Surrogate-model predictions

Within surrogate r2SCAN+rVV10, body-centered cubic Na(100) grown on TiO2(100) (P42/mnm) (remark: this method failed a lab check: work of separation) is found to have a work of interfacial separation of 1.14 J m⁻².
Within surrogate r2SCAN+rVV10, tetragonal CuAu(110) grown on hexagonal Hf5Si3(0001) is found to have a work of interfacial separation of 3.86 J m⁻².